Estimated by a model fitted to DFT

Crystal	Functional	Remark	W_sep [J/m2]
tetragonal Hf2Si(101)/FeB-type ZrGe(010) stack	surrogate r2SCAN+rVV10	-	3.04
Pt3Sn(111) on Ga-ended Ti2GaC(0001) (211 MAX structure)	surrogate r2SCAN+rVV10	this method has passed no lab check, and failed one on pairs that react	3.24
hexagonal Nb4AlC3(0001)/rhombohedral NaYS2(10-14) stack	surrogate r2SCAN+rVV10	this method failed a lab check: work of separation	1.4
α-MoGe2(001)/tetragonal ZrO2(101) stack	surrogate r2SCAN+rVV10	this method failed a lab check: work of separation	1.81
Cccm SrGa2Te4(010) on I41/amd HfSiO4(100)	surrogate r2SCAN+rVV10	-	0.66
cubic SrHg(110)/tetragonal Sn(101) stack	surrogate r2SCAN+rVV10	-	1.34
hexagonal Pt2Ge(10-10)/B27-TiB(210) stack	surrogate r2SCAN+rVV10	-	4.27
tetragonal Ga2AsP(100) [zincblende (110)]/cubic KBr(100) stack	surrogate r2SCAN+rVV10	-	0.24
cubic TbHg(100)/tetragonal Ba3TiS5(001) stack	surrogate r2SCAN+rVV10	this method failed a lab check: work of separation	1.37
P-4m2 AlInP2(100) [zincblende (110)] on Pm-3m CsCl(110)	surrogate r2SCAN+rVV10	-	0.42
Ce(111) on TiSi2(111) (C49 structure)	surrogate r2SCAN+rVV10	this method has passed no lab check, and failed one on pairs that react	2.9
tetragonal CdSiAs2(110)/orthorhombic BiInO3(100) stack	surrogate r2SCAN+rVV10	-	1.39
Pm-3m HoTl(110) on P63/mmc Ti2GaN(0001)	surrogate r2SCAN+rVV10	-	3.16
tetragonal Hf3Te2(001)/cubic Ar(111) stack	surrogate r2SCAN+rVV10	this method failed a lab check: work of separation	0.15
trigonal CaSb2O6(10-11)/trigonal Sm2O2S(0001) stack	surrogate r2SCAN+rVV10	-	1.64
pyrochlore Bi2Ru2O7(100)/orthorhombic Nb2B3(010) stack	surrogate r2SCAN+rVV10	-	3.43
CsCl-type YbIn(111)/bcc Nb(100) stack	surrogate r2SCAN+rVV10	-	2.86
B2 TbMg(100)/cubic LaS(100) stack	surrogate r2SCAN+rVV10	-	1.31
Chevrel-phase Mo3Te4(10-11)/cubic LuMg(110) stack	surrogate r2SCAN+rVV10	-	1.91
rhombohedral RbErO2(0001)/4H-CdBr2(0001) stack	surrogate r2SCAN+rVV10	-	0.23
cubic KMgF3(100)/trigonal BaSb2O6(10-12) stack	surrogate r2SCAN+rVV10	-	0.88
cubic Cs2PtCl6(100)/cubic Cs2PbCl6(100) stack	surrogate r2SCAN+rVV10	-	0.48
Au(111) coating on Y-terminated YB2(11−21) (aluminium diboride structure)	surrogate r2SCAN+rVV10	this method has passed no lab check, and failed one on pairs that react	2.63
CuZn(110) coating on VN(110) (rock salt structure)	surrogate r2SCAN+rVV10	this method has passed no lab check, and failed one on pairs that react	2.73
Pnma Ru2Si(010) on Pm-3m MgPd(100)	surrogate r2SCAN+rVV10	-	3.2
trigonal BaZnO2(10-10)/TiO2(110) (P42/mnm) stack	surrogate r2SCAN+rVV10	-	2.05
Pd(111) on ScPO4(100) (zircon structure)	surrogate r2SCAN+rVV10	this method failed a lab check: a work of adhesion's change between two substrates	0.83
L12 HfIr3(110)/tetragonal Ti5Se4(100) stack	surrogate r2SCAN+rVV10	-	3
Cmmm Ta5B6(010) on P63/mmc Tc(0001)	surrogate r2SCAN+rVV10	-	5.91
orthorhombic PdSe2(001)/cubic Li2S(110) stack	surrogate r2SCAN+rVV10	-	0.35
Cmcm CaTi2O4(010) on P63/mmc NbSe2(0001)	surrogate r2SCAN+rVV10	-	1.36
cubic Rb2PtCl6(110)/orthorhombic Sr2Ta2O7(010) stack	surrogate r2SCAN+rVV10	-	0.23